Neural-network predictions for known or invented materials (not simulated directly).

the (100) Sr2Ti9ZnMo3Ir2 surface (Immm, no. 71) was studied in an ML model of the study of adsorption in HSE06+D4 (starting from r2SCAN's structures), where its E_ads(H) from HSE06+D4 equals -1.22 eV. Within ML-HSE06, Al5Sb3Te3 (Pmm2, no. 25) is found to have a high-frequency dielectric constant of 8.3. Pt(111) on N-ended Ti3AlN(001) (antiperovskite structure) was studied in ML-r2SCAN+rVV10 (remark: this method failed a lab check), where its work of separation (WoS) equals 4.47 J/m². Within ML-r2SCAN, Zn12CuGe3 (P4/mmm, no. 123) is found to have a predicted band gap of 0.00 eV. Li2MgSi4O10 (P-1, no. 2) was studied in ML-r2SCAN, where its predicted band gap equals 5.68 eV. AuIn17As6S36 (Pm, no. 6) was studied in ML-HSEsol, where its E_form equals -0.47 eV/atom. Within ML-r2SCAN, Hf8Mg7MnO24 (R3c, no. 161) (remark: without LO-TO splitting) is found to have an ω_max(Γ) of 757 cm-1. the (112) CeO2 surface (I-42d, no. 122) was studied in ML-r2SCAN, where its surface energy γ equals 0.90 J/m². Within ML-HSE06 + SOC, an InxGa1−xAs (x = 0.0625)/AlP1−xSbx (x = 0.375) heterostructure on a (001) GaAs0.1875P0.8125 substrate (remark: this method failed a lab check) is found to have a band offset CBM(AlP0.625Sb0.375) − CBM(In0.0625Ga0.9375As) of -0.44 eV. Within ML-r2SCAN, the (1-10) Mg3Al6Si9C13 surface (P-1, no. 2) is found to have a surface energy γ of 1.88 J/m². Within ML-r2SCAN, InBi2 (C2/m, no. 12) is found to have a predicted band gap of 0.00 eV. Within ML-r2SCAN, the (010) surface of BaYNiRuO6 (Pc) is found to have an E_vac − E_VBM of 5.05 eV.